ML estimates for known or invented materials (not simulated directly)

We ran ML-DD-RSH-CAM with spin-orbit coupling on BaCaGdNbO6 (P222) and found that its predicted band gap is 6.01 eV.